Rough figures, taken from calculations and perturbed at random.

Q: What is the approximate r²SCAN interface segregation energy with respect to a bulk-like site in GaAs for interfacial As-site O in the In<sub>0.25</sub>Ga<sub>0.75</sub>As/GaAs(001) heterostructure (impurity sheet density 0.78×10¹⁴ cm⁻²)? A: -0.5 eV.
Q: What is the approximate HSE06 interface segregation energy with respect to a bulk-like site in GaAs for interfacial As-site Te in the AlAs/GaAs(001) heterostructure (impurity sheet density 1.56×10¹⁴ cm⁻²)? A: 0.02 eV.
The value we adopt for the approximate HSE06 interface segregation energy with respect to a bulk-like site in In<sub>0.5</sub>Al<sub>0.5</sub>As of carbon substituted for arsenic or phosphorus at the interface between In<sub>0.5</sub>Al<sub>0.5</sub>As and the InP(001) substrate (impurity sheet density 1.43×10¹⁴ cm⁻²) is 0.17 eV.
Evaluating the interface segregation energy with respect to a bulk-like site in In<sub>0.5</sub>Al<sub>0.5</sub>As for interfacial As-site Sb in the In<sub>0.5</sub>Al<sub>0.5</sub>As/In<sub>0.5</sub>Ga<sub>0.5</sub>As(001) heterostructure (impurity sheet density 0.72×10¹⁴ cm⁻²) with approximate r²SCAN gives about -0.13 eV.
For Mg_Al, Mg_Ga or Mg_In at the In<sub>0.5</sub>Al<sub>0.5</sub>As/In<sub>0.5</sub>Ga<sub>0.5</sub>As(001) interface (impurity sheet density 0.72×10¹⁴ cm⁻²), the interface segregation energy with respect to a bulk-like site in In<sub>0.5</sub>Ga<sub>0.5</sub>As at the approximate r²SCAN level of theory is 0.08 eV.
